Neural-network predictions for known or invented materials

Calculations on SnNb2O7 [R-3m] with ML-DFT-r2SCAN yield a predicted band gap of 3.32 eV.
With ML-DFT-r2SCAN, we obtain for calcium arsenate [R-3c] a predicted band gap of 4.83 eV.
Calculations on Fr2Na2TiTe4 [C222] with ML-r2SCAN+rVV10 yield a predicted band gap of 1.56 eV.
With ML-DFT-PBEsol, we obtain for Sc8In6Bi3Te13 [Pmn2_1] a predicted band gap of 0.00 eV.